Estimated by a model fitted to DFT

crystal	case	theory	remark	result
zinc-blende InP	vanadium interstitial next to Zn at the In position	surrogate HSE06	-	complex binding energy for Fermi level at the conduction band minimum (energy released on pairing) 0.55 eV
c-Si	Cr interstitial next to a Co interstitial (Cr_i–Co_i)	ML-estimated HSE06	-	complex binding energy for (Co_i–Cr_i)^+2 from Co_i^+1 + Cr_i^+1 (energy released on pairing) -0.09 eV
m-HfO2	Lu at the Hf position next to Br at the O position (Lu_Hf–Br_O)	ML-HSE06	-	complex binding energy for (Br_O–Lu_Hf)^+2 from Br_O^+3 + Lu_Hf^-1 (energy released on pairing) 1.07 eV
corundum (Al2O3)	C interstitial next to Si at the Al position (C_i–Si_Al)	estimated HSE06	shallow levels aren't counted	triple donor level (+3/+2) above E_v 2.17 eV